Estimates from a network trained on simulations for materials that may not exist (not first-principles results):

ML-r²SCAN+rVV10 run on CsAg2PSe3S (Ama2) finished: predicted a_V (lowest direct gap) = 0.99 eV
ML-DFT-r2SCAN run on LaBI2O2 (P4/nmm) finished: predicted a_V (lowest direct gap) = 0.28 eV
ML-r²SCAN+rVV10 run on C14H13N3O3S (Pm) finished: predicted a_V (lowest direct gap) = 1.01 eV
ML-DFT-r2SCAN run on SnZnP4O12 (C2/c) finished: predicted a_V (lowest direct gap) = 0.35 eV
ML-r²SCAN+rVV10 run on Rb3Nb2Br9 (P63/mmc) finished: predicted a_V (lowest direct gap) = 0.51 eV
ML-DFT-r2SCAN run on Sc7Ti7Be4Ag7S33 (Cm) finished: predicted a_V (lowest direct gap) = 1.46 eV
ML-DFT-r2SCAN run on Zr8Si7SnB2O35 (P1) finished: predicted a_V (lowest direct gap) = -5.11 eV
ML-DFT-r2SCAN run on Ca2NiGe2O7 (P-421m) finished: predicted a_V (lowest direct gap) = -0.12 eV
ML-DFT-r2SCAN run on gallium orthovanadate (Pnc2) finished: predicted a_V (lowest direct gap) = -0.50 eV
ML-DFT-r2SCAN run on KLiZnPdF6 (P2221) finished: predicted a_V (lowest direct gap) = 0.45 eV
ML-DFT-r2SCAN run on Ba2Mg7F18 (P-1) finished: predicted a_V (lowest direct gap) = -6.70 eV
ML-r²SCAN+rVV10 run on CaLaCuTe3 (P21/m) finished: predicted a_V (lowest direct gap) = 1.23 eV
ML-r²SCAN+rVV10 run on BaAgAuSeS4 (C2) finished: predicted a_V (lowest direct gap) = 4.02 eV
ML-DFT-r2SCAN run on AcFe3Cl12 (R-3c) finished: predicted a_V (lowest direct gap) = 0.41 eV
ML-r²SCAN+rVV10 run on RbZnSe3 (C2/c) finished: predicted a_V (lowest direct gap) = 0.41 eV
ML-r²SCAN+rVV10 run on SeMgS2 (I-42d) finished: predicted a_V (lowest direct gap) = 0.52 eV
ML-r²SCAN+rVV10 run on Be3In4Bi6Se22 (Pna21) finished: predicted a_V (lowest direct gap) = 0.98 eV
ML-r²SCAN+rVV10 run on C3H5N2LiO4S (P21/c) finished: predicted a_V (lowest direct gap) = 0.49 eV
ML-DFT-r2SCAN run on Sr2Ca2S5 (P21/c) finished: predicted a_V (lowest direct gap) = 1.17 eV
ML-DFT-r2SCAN run on FrRuO3 (R-3c) finished: predicted a_V (lowest direct gap) = 0.38 eV
ML-DFT-r2SCAN run on Ga4Ge3SiO8N4 (P2) finished: predicted a_V (lowest direct gap) = -7.08 eV
ML-DFT-r2SCAN run on SrSn2N2 (P-3m1) finished: predicted a_V (lowest direct gap) = 2.01 eV
ML-DFT-r2SCAN run on AgBi(CO3)2 (C2/c) finished: predicted a_V (lowest direct gap) = -0.71 eV
ML-r²SCAN+rVV10 run on V4AsP3Se16 (P-1) finished: predicted a_V (lowest direct gap) = 0.69 eV